Learned estimates of DFT results for real and hypothetical materials.

yttrium antimonide (YSb) [Fm-3m], Y vacancy (V_Y) diffusion, ion charge: 3, path: the easiest
functional: ML-HSE06 on a learned potential's paths
migration barrier: 2.29 eV

amorphous La0.9Sc0.1O1.5/4H-SiC insulator-semiconductor interface
functional: ML-r2SCAN with hybrid band edges
remark: a learned potential made the glass; this method failed a lab check
electron barrier: 0.14 eV

Pm-3m YPt3(100) on Fm-3m CaF2(111)
functional: ML-r2SCAN+rVV10
remark: this method failed a lab check
work of separation: 0.75 J/m²

amorphous Si55Ta22Sc23 oxide
functional: ML-DFT (r2SCAN)
remark: a learned potential made the glass
estimated gap with tail states: 4.03 eV

Sr0.5Pb0.5Zr0.5Sn0.5O3/PbSnO3 on KTaO3(001)
functional: an ML model of a dielectric-dependent hybrid + SOC
remark: this method failed a lab check
electron barrier from the first layer into the second: -1.17 eV

UWO5 [P2221]
functional: ML-r2SCAN+U
hole mass: 2.83 m_e

NiBi3O6 [Cm]
functional: ML-r2SCAN+U
bulk modulus: 73 GPa

NaAgSc2V4O14 [Pc]
functional: ML-hybrid DFT (HSE06)
energy of formation: -2.58 eV per atom

SrHfO3/CaZrO3 on KNbO3(001)
functional: an ML model of a dielectric-dependent hybrid + SOC
remark: this method failed a lab check
electron barrier from the first layer into the second: -0.14 eV

Sr2BeSe3 [P-3m1]
functional: ML-r2SCAN+rVV10
energy of formation: -1.74 eV per atom

Ge/Si0.28125Ge0.71875 interface, coherently strained to (110)-oriented Ge
functional: ML-HSE06 + SOC
remark: this method failed a lab check
hole barrier from the first layer into the second: 0.19 eV

SrPo2O2(BO3)2 [R-3m]
functional: ML-DFT (r2SCAN)
electronic permittivity by r2SCAN: 4.78

Zn2ZrO4 [P4122]
functional: ML-B3LYP
remark: without LO-TO splitting
top optical phonon: 694 cm⁻¹

Rb3Ca2CdF9 [P-3m1]
functional: ML-DFT (r2SCAN)
electronic permittivity by r2SCAN: 2.12

ScVSbO6 [C2/c]
functional: ML-DFT (r2SCAN)
mean linear thermal expansion at 300 K: 6.5 ppm/K

2L-NbMnI3
functional: ML-r2SCAN+rVV10
remark: this method failed a lab check
work of separation: 0.231 J/m²

ScCu/3C-SiC(100) Schottky junction
functional: ML-r2SCAN with HSE06 band edges
remark: this method failed a lab check
electron barrier: 0.23 eV

KTa0.5Nb0.5O3/K0.5Na0.5Ta0.5Nb0.5O3 interface, coherently strained to (001)-oriented CaTiO3
functional: an ML model of a dielectric-dependent hybrid + SOC
remark: this method failed a lab check
hole barrier from the first layer into the second: 0.00 eV

Ti12Mn7CoSi12 [R3m]
functional: ML-DFT (r2SCAN)
estimated band gap: 0.00 eV

In0.5Ga0.5As/AlAs interface, coherently strained to (001)-oriented In0.375Al0.625As
functional: ML-HSE06 + SOC
remark: this method failed a lab check
hole barrier from the first layer into the second: 0.49 eV

Bi2O3(−101) (bismite type)/Ni(001) interface
functional: ML-r2SCAN+rVV10 with HSE06 band edges
electron barrier: 1.48 eV

R-3m CdCl2(0001)/R-3m B(10-11) heterostructure
functional: ML-r2SCAN+rVV10 with HSE06 band edges
valence offset (film less substrate): -3.78 eV

GaAs0.9375P0.0625/In0.125Ga0.875As0.8125Sb0.1875 on AlP(001)
functional: ML-HSE06 + SOC
remark: this method failed a lab check
hole barrier from the first layer into the second: -0.42 eV

Lu2PdB3C3In(10-13) [P-6]
functional: ML-DFT (r2SCAN)
surface energy: 1.69 J/m²

dicalcium aluminate (Ca2Al2O5) [Fmmm], F substituting for O (FO)
functional: ML-r2SCAN with HSE06 band edges
remark: further charges may be stable
transition level above valence band (+1/0): 4.88 eV

NaCaCuCl4 [Pnma]
functional: ML-DFT (r2SCAN)
hole mass: 10.2 m_e

CsCdNO4 [P21/m]
functional: ML-DFT (r2SCAN)
mean electron mass: 0.61 electron masses

In0.375Al0.5625Ga0.0625As/In0.4375Al0.5625As interface, coherently strained to (001)-oriented InP
functional: ML-HSE06 + SOC
remark: this method failed a lab check
electron barrier from the first layer into the second: 0.01 eV

ZnSe0.5Te0.5/ZnSe0.625Te0.375 interface, coherently strained to (001)-oriented ZnSe
functional: ML-HSE06 + SOC
remark: this method failed a lab check
hole barrier from the first layer into the second: 0.09 eV

Fd-3m TiW(100) [bcc (100)] with an Im-3m Na(110) overlayer, coincidence cell 2
functional: ML-r2SCAN+rVV10
remark: this method failed a lab check
work of separation: 1.16 J/m²

LaScO3/NaTa0.5Sb0.5O3 interface, coherently strained to (001)-oriented LaInO3
functional: an ML model of a dielectric-dependent hybrid + SOC
remark: this method failed a lab check
hole barrier from the first layer into the second: 0.22 eV

Hf3ScIn2Ga3O15 [P-1]
functional: ML-DFT (r2SCAN)
electronic permittivity by r2SCAN: 4.17